Q: What does ML-DFT-r2SCAN give for Li3Sc(VO4)2 (space group C2/m)?
A: The predicted direct band gap deformation potential ∂E<sub>g</sub>,dir/∂ln V is -0.3 eV.

Q: What does ML-DFT-r2SCAN give for GaZrF7 (space group Cmme)?
A: The predicted direct band gap deformation potential ∂E<sub>g</sub>,dir/∂ln V is -3.6 eV.

Q: What does ML-DFT-r2SCAN give for monoclinic magnesium dichromate (space group P2<sub>1</sub>)?
A: The predicted direct band gap deformation potential ∂E<sub>g</sub>,dir/∂ln V is 0.2 eV.

Task: estimate the ML-DFT-r2SCAN result for monoclinic Na<sub>3</sub>O<sub>8</sub>PdSc<sub>3</sub> (space group C2/m).
Answer: predicted direct band gap deformation potential ∂E<sub>g</sub>,dir/∂ln V -0.7 eV

Q: What does ML-r2SCAN+U give for cubic Cl<sub>6</sub>Cs<sub>2</sub>Mn (space group Fm-3m)?
A: The predicted direct band gap deformation potential ∂E<sub>g</sub>,dir/∂ln V is 0.7 eV.

Q: What does ML-DFT-r2SCAN give for trigonal Ac<sub>6</sub>Al<sub>2</sub>H<sub>6</sub>S<sub>5</sub>Se<sub>4</sub> (space group P-3m1)?
A: The predicted direct band gap deformation potential ∂E<sub>g</sub>,dir/∂ln V is 1.4 eV.

Task: estimate the ML-r2SCAN+rVV10 result for triclinic C<sub>5</sub>H<sub>11</sub>IN<sub>2</sub>OW (space group P-1).
Answer: predicted direct band gap deformation potential ∂E<sub>g</sub>,dir/∂ln V 0.7 eV

Q: What does ML-DFT-r2SCAN give for triclinic ZnH<sub>2</sub>C<sub>4</sub>S<sub>4</sub> (space group P-1)?
A: The predicted direct band gap deformation potential ∂E<sub>g</sub>,dir/∂ln V is 1.0 eV.

Task: estimate the ML-DFT-r2SCAN result for orthorhombic Al<sub>2</sub>F<sub>2</sub>O<sub>8</sub>P<sub>2</sub>Sn (space group P2<sub>1</sub>2<sub>1</sub>2<sub>1</sub>).
Answer: predicted direct band gap deformation potential ∂E<sub>g</sub>,dir/∂ln V 0.2 eV

Q: What does ML-r2SCAN+U give for monoclinic GeCo(HCO<sub>2</sub>)<sub>3</sub> (space group C2/c)?
A: The predicted direct band gap deformation potential ∂E<sub>g</sub>,dir/∂ln V is 1.5 eV.

Task: estimate the ML-DFT-r2SCAN result for orthorhombic AgCaO<sub>4</sub>P (space group Cmcm).
Answer: predicted direct band gap deformation potential ∂E<sub>g</sub>,dir/∂ln V -2.2 eV

Task: estimate the ML-r2SCAN+rVV10 result for orthorhombic AsAtSm (space group Pnma) (remark: 4f levels left out).
Answer: predicted direct band gap deformation potential ∂E<sub>g</sub>,dir/∂ln V 0.5 eV

Task: estimate the ML-r2SCAN+U result for orthorhombic CoS<sub>4</sub>TlZn (space group Imma).
Answer: predicted direct band gap deformation potential ∂E<sub>g</sub>,dir/∂ln V -0.6 eV

Task: estimate the ML-r2SCAN+U result for triclinic F<sub>9</sub>O<sub>3</sub>Y<sub>4</sub> (space group P1).
Answer: predicted direct band gap deformation potential ∂E<sub>g</sub>,dir/∂ln V -0.3 eV

Task: estimate the ML-DFT-r2SCAN result for trigonal CaN<sub>8</sub>SrV<sub>4</sub> (space group P-31m).
Answer: predicted direct band gap deformation potential ∂E<sub>g</sub>,dir/∂ln V -0.8 eV

Q: What does ML-r2SCAN+rVV10 give for orthorhombic At<sub>6</sub>Br<sub>8</sub>Cl<sub>12</sub>GeSb<sub>2</sub> (space group C222<sub>1</sub>)?
A: The predicted direct band gap deformation potential ∂E<sub>g</sub>,dir/∂ln V is 0.7 eV.

Q: What does ML-DFT-r2SCAN give for cubic cesium dodecaborate (space group Fm-3)?
A: The predicted direct band gap deformation potential ∂E<sub>g</sub>,dir/∂ln V is -2.4 eV.

Q: What does ML-r2SCAN+rVV10 give for monoclinic In<sub>3</sub>K<sub>7</sub>Se<sub>20</sub>Sn<sub>6</sub> (space group Pm)?
A: The predicted direct band gap deformation potential ∂E<sub>g</sub>,dir/∂ln V is -0.2 eV.

Q: What does ML-r2SCAN+U give for monoclinic FeLaO<sub>5</sub>Ra<sub>2</sub> (space group P2<sub>1</sub>/c)?
A: The predicted direct band gap deformation potential ∂E<sub>g</sub>,dir/∂ln V is 0.0 eV.

Task: estimate the ML-DFT-r2SCAN result for orthorhombic BaS<sub>4</sub>Sc<sub>2</sub> (space group Pnma).
Answer: predicted direct band gap deformation potential ∂E<sub>g</sub>,dir/∂ln V 2.1 eV

Task: estimate the ML-DFT-r2SCAN result for monoclinic BaGe<sub>3</sub>K<sub>4</sub>O<sub>9</sub> (space group C2).
Answer: predicted direct band gap deformation potential ∂E<sub>g</sub>,dir/∂ln V -3.7 eV

Q: What does ML-r2SCAN+rVV10 give for orthorhombic Fr<sub>2</sub>I<sub>5</sub>OTi (space group Cmcm)?
A: The predicted direct band gap deformation potential ∂E<sub>g</sub>,dir/∂ln V is 0.6 eV.

Q: What does ML-DFT-r2SCAN give for cubic BBaBrCaN<sub>2</sub> (space group P-43m)?
A: The predicted direct band gap deformation potential ∂E<sub>g</sub>,dir/∂ln V is -3.1 eV.

Q: What does ML-DFT-r2SCAN give for In2CS (space group Fm-3m)?
A: The predicted direct band gap deformation potential ∂E<sub>g</sub>,dir/∂ln V is -4.1 eV.